Source of all values: a machine-learned model estimating the named method's output, not calculations or measurements. Some random noise has been added.

ML-estimated HSE06 predicts the E$_{bind}$ for neutral defects (isolated defects minus complex) for a nearest-neighbor Cd$_\text{Ga}$–Ta$_\text{Ga}$ pair in CuAu-I ordered In$_{0.5}$Ga$_{0.5}$As (P$\bar{4}$m2, #115, ordered alloy phase) to be 1.1 eV.
When the carbon–magnesium complex (C_i–Mg_B) in h-BN (P6_3/mmc) is treated with ML-estimated HSE06, the association energy (positive = bound) for neutral pair from neutral constituents is 3.8 eV.
Note that the ML-estimated HSE06 binding energy Eb (neutral pair from neutral constituents, positive = bound) for Oᵢ–Cd(La) in A-La₂O₃ is 0.16 eV.
In the ML-estimated HSE06 description of a tungsten–gold defect pair (W<sub>i</sub>–Au<sub>i</sub>) in CuAu-I ordered In<sub>0.5</sub>Ga<sub>0.5</sub>As (an ordered alloy), the binding energy (neutral pair from neutral constituents, energy released on pairing) is 0.5 eV.
Note on Sr on Zn's site next to interstitial H in wurtzite ZnO (P63mc): binding energy (positive if they attract) (between neutral defects) with ML-estimated HSE06 is about 1.11 eV.
In ML-estimated HSE06, the binding energy (positive if they attract) (between neutral defects) associated with Mo on Al's site next to interstitial Pt in theta-Al2O3 (C2/m) is 1.16 eV.
This section concerns a defect pair in 1L-MoTe2 with an extra Fe atom on the monolayer next to Re occupying one Te site, whose pairing energy (isolated neutral defects minus neutral pair, positive if bound) in ML-estimated HSE06 is 1.29 eV.
In this work, the pair binding energy (neutral defects, positive if bound) for the Ni_i-Mo_Si complex in 4H-SiC at the ML-estimated HSE06 level is about 2.5 eV.
Evaluating the association energy (neutral pair from neutral constituents, > 0 is attractive) for the (Pt_Al + Cl_N) complex in wurtzite aluminum nitride with ML-estimated HSE06 gives 2.47 eV.
For reference, the ML-estimated HSE06 association energy (neutral pair from neutral constituents, energy released on pairing) for the Fe–Bi complex (Fe_Zr–Bi_O) in zircon-type ZrSiO4 is 6.2 eV.
With ML-estimated HSE06, the binding energy Eb (neutral defects, positive means attraction) for Bi on B's site next to interstitial Al in h-BN (P63/mmc) is 4.67 eV.
In the case of a barium substitutional on gallium neighboring an arsenic substitutional on gallium in zinc-blende gallium monophosphide (#216), the binding energy (positive if they attract) (between neutral defects) from ML-estimated HSE06 is 2.06 eV.
ML-estimated HSE06 predicts the E_bind for neutral pair from neutral constituents (> 0 is attractive) for a vacancy of Ge next to Ti on Ge's site in rutile GeO2 (P42/mnm) to be 0.42 eV.
In this work, the binding energy of the complex (neutral pair from neutral constituents, isolated defects minus complex) for In on Sc's site next to interstitial Co in cubic Sc2O3 (Ia-3) at the ML-estimated HSE06 level is 1.0 eV.
